Approximate values from a learned model for materials that may not exist

When the (011) surface of C8H20N6O4S2 (P-1) (from the bulk band edges) is calculated with ML-DFT (r2SCAN), the ionization potential (IP) is 5.7 eV.
When Ca1 In1 N1 Sr2 (#123) is calculated with ML-r2SCAN+rVV10, the bare plasma frequency ωpl is 2.6 eV.
When the (0 0 1) surface of Al2 O7 Ti2 (#15) (from the bulk band edges) is calculated with ML-hybrid DFT (HSE06), the ionization potential (IP) is 8.3 eV.
When Cu1 La2 Pd3 Sb4 (#8) is calculated with ML-DFT (r2SCAN), the bare plasma frequency ωpl is 3.2 eV.
We ran ML-r2SCAN+rVV10 on Rb3CaH5 (Immm) and found that its G-modulus is 11 GPa.
We ran ML-DFT (r2SCAN) on As4 Ca2 Cu3 (#72) and found that its G-modulus is 32 GPa.
When La1 Se2 (#14) is calculated with ML-DFT (r2SCAN), the G-modulus is 36 GPa.
When BaGe6 deposited on AlN (10-10) is calculated with ML-r2SCAN with HSE06 band edges (remark: this method failed a lab check), the φBn is 2.3 eV.